Values estimated by a neural network (not calculations):

At the ML-HSE06 level, tetragonal Cl<sub>4</sub>HSc (No. 88) shows a predicted bandgap of 4.89 eV.

According to ML-r²SCAN+rVV10 with HSE06 band edges, a TaSe<sub>3</sub>(001) (P2<sub>1</sub>/m) contact on Ca<sub>3</sub>AsN(100) (Pnma) (remark: this method failed a lab check) has an electron Schottky barrier of 1.55 eV.

At the ML-r2SCAN level, Cs5La3In2O10 (Cm) shows a predicted bandgap of 2.93 eV.

At the ML-r²SCAN+rVV10 with HSE06 band edges level, P21/c La2SiO5(100) on R-3m RbTmO2(10-14) (remark: 4f levels left out) shows a ΔE<sub>v</sub> (film relative to the substrate) of -0.73 eV.

According to ML-r2SCAN, the (10-10) surface of LiSr4Mg7ON7 (P3m1) (from the bulk band edges) has a VBM depth below vacuum of 2.57 eV.

According to ML-r2SCAN, the hafnium–silicon anti-site defect pair in hexagonal BaHfO<sub>9</sub>Si<sub>3</sub> (No. 188) (charge: 0) has a close anti-site pair energy of 3.27 eV.

At the ML-r²SCAN+rVV10 with HSE06 band edges level, 1L InSe contacted by VSe<sub>2</sub> (remark: this method failed a lab check) shows an electron Schottky barrier of 1.05 eV.

At the ML-HSE06 level, monoclinic Na<sub>3</sub>TaO<sub>4</sub>(OH)<sub>2</sub>·H<sub>2</sub>O (No. 14) shows a predicted bandgap of 6.01 eV.

At the ML-r²SCAN+rVV10 level, monoclinic Cs<sub>2</sub>I<sub>3</sub>O<sub>2</sub>Rb<sub>5</sub> (No. 4) shows an E<sub>form</sub> of -1.49 eV/atom.

At the ML model of a dielectric-dependent hybrid with spin–orbit coupling level, the NaTa<sub>0.5</sub>Sb<sub>0.5</sub>O<sub>3</sub>–Ca<sub>0.5</sub>Pb<sub>0.5</sub>Sn<sub>0.5</sub>Ti<sub>0.5</sub>O<sub>3</sub> heterointerface, strained to SrTiO<sub>3</sub> (001) (remark: this method failed a lab check) shows a ΔE<sub>c</sub> (second layer relative to the first layer) of -0.22 eV.

According to ML-r2SCAN, cubic BiCs<sub>3</sub>Se<sub>3</sub> (No. 198) has a hole effective mass of 14.2 m0.

According to ML-r²SCAN+rVV10, aluminum zirconium oxynitride glass (Al<sub>0.77</sub>Zr<sub>0.23</sub>O<sub>1.298</sub>N<sub>0.211</sub>) (remark: a learned potential made the glass) has a density ρ of 3.81 g/cm3.

At the ML-r²SCAN+rVV10 level, SiTe3O8 (P42/m) shows an elastic shear modulus of 31.9 GPa.

According to ML-r2SCAN, trigonal Al<sub>2</sub>Ge<sub>2</sub>Mg (No. 164) has an elastic shear modulus of 35.1 GPa.

At the ML-r²SCAN+rVV10 with HSE06 band edges level, I-4 Ni3P(110) on P-3m1 MgI2(0001) (remark: this method failed a lab check) shows an electron Schottky barrier of 1.41 eV.

According to ML-r²SCAN+rVV10, monoclinic B<sub>8</sub>F<sub>32</sub>Mg<sub>3</sub>Mn (No. 10) has a predicted bandgap of 4.82 eV.

At the ML-HSE06 with spin–orbit coupling level, ZnS0.4375Te0.5625/Ge on GaAs(001) (remark: this method failed a lab check) shows a ΔE<sub>c</sub> (second layer relative to the first layer) of -0.39 eV.

At the ML-r2SCAN level, tetragonal AgGa<sub>3</sub>Pt<sub>4</sub>Y<sub>2</sub> (No. 115) shows an E<sub>form</sub> of -0.91 eV/atom.

At the ML-PBEsol with spin–orbit coupling level, Sc2Ge (I4/mcm) shows a room-temperature resistivity of 53 micro-ohm cm.

According to ML-r²SCAN+rVV10, Hf<sub>2</sub>S(10-10) (P6<sub>3</sub>/mmc) covered by CoSi<sub>2</sub>(110) (Fm-3m) (remark: this method failed a lab check) has a work of separation W<sub>sep</sub> of 2.79 J m⁻².

At the ML-HSE06 level, triclinic F<sub>12</sub>Ta<sub>2</sub>Zn (No. 2) shows an ε<sub>∞</sub> of 2.22.

According to ML-r2SCAN, RbLi2AlO3 (Ama2) has a bulk elastic modulus of 75 GPa.

At the ML-r²SCAN+U+rVV10 level, As2O5 (P4/nmm) shows a predicted bandgap of 1.85 eV.

At the ML-r2SCAN level, triclinic S<sub>8</sub>Sc<sub>5</sub>Y<sub>5</sub> (No. 2) shows a bulk elastic modulus of 89 GPa.